Surrogate-model predictions for possibly hypothetical materials (not first-principles results):

We ran ML-r2SCAN on monoclinic Al₂Sr₃N₄ (space group C2/c, No. 15) and found that its Fröhlich α (electrons) is 1.82. We ran ML-r2SCAN on monoclinic Sn₂HfCaO₇ (space group C2, No. 5) and found that its Fröhlich α (electrons) is 2.36. We ran ML-r2SCAN on monoclinic GaCuRbSb₂O₈ (space group Pm, No. 6) and found that its Fröhlich α (electrons) is 3.21. When rhombohedral InScB₂O₆ (space group R3̄, No. 148) is calculated with ML-r2SCAN, the Fröhlich α (electrons) is 2.41. We ran ML-r2SCAN on tetragonal Hf₃PbO₈ (space group I4̄2m, No. 121) and found that its Fröhlich α (electrons) is 2.77. We ran ML-r2SCAN on trigonal SrLi₂GeO₄ (space group P3₁21, No. 152) and found that its Fröhlich α (electrons) is 2.23. When trigonal BiYBr₃Cl₃ (space group P3̄, No. 147) is calculated with ML-r2SCAN+rVV10 and r2SCAN, the Fröhlich α (electrons) is 4.9. When tetragonal CrRb₂P₃Se₄S₆ (space group I4̄m2, No. 119) is calculated with ML-r2SCAN+rVV10 and r2SCAN, the Fröhlich α (electrons) is 4.0. When rhombohedral Bi₆TeO₁₂ (space group R3̄, No. 148) is calculated with ML-r2SCAN, the Fröhlich α (electrons) is 2.72. We ran ML-r2SCAN on rhombohedral ZnCd₂TeO₆ (space group R3, No. 146) and found that its Fröhlich α (electrons) is 1.25. We ran ML-r2SCAN on cubic Al₂Ba₉Se₂F₂₀ (space group I2₁3, No. 199) and found that its Fröhlich α (electrons) is 4.8. We ran ML-r2SCAN on orthorhombic InCs₂F₅ (space group Cmcm, No. 63) and found that its Fröhlich α (electrons) is 5.6. When C14H20O4 (space group P-1) is calculated with ML-r2SCAN, the Fröhlich α (electrons) is 4.5. When trigonal CdAs₂O₆ (space group P3̄1m, No. 162) is calculated with ML-r2SCAN, the Fröhlich α (electrons) is 1.44. When GeOF2 (space group Pca21) is calculated with ML-r2SCAN+rVV10 and r2SCAN, the Fröhlich α (electrons) is 2.96. We ran ML-r2SCAN on orthorhombic CuLi₃H₄ (space group Pmn2₁, No. 31) and found that its Fröhlich α (electrons) is 1.52. We ran ML-r2SCAN on monoclinic Ti₈SrBa₃O₈N₈ (space group C2/c, No. 15) and found that its Fröhlich α (electrons) is 3.25. When monoclinic Ag₇HfY₇Ba₇TeS₂₅ (space group P2₁/c, No. 14) is calculated with ML-r2SCAN+rVV10 and r2SCAN, the Fröhlich α (electrons) is 2.27. We ran ML-r2SCAN on Hg3Se2F2 (space group I213) and found that its Fröhlich α (electrons) is 2.03. When tetragonal Zn₂GeS₄ (space group I4̄2m, No. 121) is calculated with ML-r2SCAN, the Fröhlich α (electrons) is 0.74. We ran ML-r2SCAN+rVV10 and r2SCAN on cubic Y₂MgSe₄ (space group Fd3̄m, No. 227) and found that its Fröhlich α (electrons) is 1.25. We ran ML-r2SCAN+rVV10 and r2SCAN on Sn3TeSe4O13 (space group Pnma) and found that its Fröhlich α (electrons) is 2.96. When trigonal ZnCaSrF₆ (space group P3̄1c, No. 163) is calculated with ML-r2SCAN, the Fröhlich α (electrons) is 4.8. When Ba2Bi2O7 (space group Imma) is calculated with ML-r2SCAN, the Fröhlich α (electrons) is 1.32.